Surrogate-model predictions

We ran ML-predicted r²SCAN+rVV10 on TaC(100) on Pd3B(110) and found that its work of separation per unit area is 2.36 J/m².

When Ta5N6(0001) on hexagonal Co(0001) is calculated with ML-predicted r²SCAN+rVV10, the work of separation per unit area is 3.06 J/m².

When Ni2Ge(001) on Mg(0001) is calculated with ML-predicted r²SCAN+rVV10, the work of separation per unit area is 2.75 J/m².

We ran ML-predicted r²SCAN+rVV10 on Ta-terminated Ta2AlC(0001) covered by Co(0001) (remark: this method has passed no lab check, and failed one on pairs that react) and found that its interface separation energy is 5.2 J/m².

When MoSe2(0001) on Nb2O5(100) is calculated with ML-predicted r²SCAN+rVV10, the work of separation per unit area is 0.39 J/m².

When Cmc21 SrBi2Ta2O9(100) on Pmc21 InGaN2(010) [wurtzite (10-10)] is calculated with ML-predicted r²SCAN+rVV10, the work of separation per unit area is 1.5 J/m².

We ran ML-predicted r²SCAN+rVV10 on TaN-terminated Ta2N(11−21) covered by Zr(0001) (remark: this method has passed no lab check, and failed one on pairs that react) and found that its interface separation energy is 4.4 J/m².

When CoSn2(101) on Ru5Si3(010) is calculated with ML-predicted r²SCAN+rVV10, the work of separation per unit area is 2.55 J/m².

When Ca(111) on β-W(100) is calculated with ML-predicted r²SCAN+rVV10, the work of separation per unit area is 2.65 J/m².

We ran ML-predicted r²SCAN+rVV10 on MgTa2O6(101) on rhombohedral Ga2O3(10-11) and found that its work of separation per unit area is 1.22 J/m².

When BaNb4O6(100) on Nb(110) is calculated with ML-predicted r²SCAN+rVV10, the work of separation per unit area is 3.32 J/m².

When PrHg(100) on AlB2-type YSi2(10-10) is calculated with ML-predicted r²SCAN+rVV10, the work of separation per unit area is 2.37 J/m².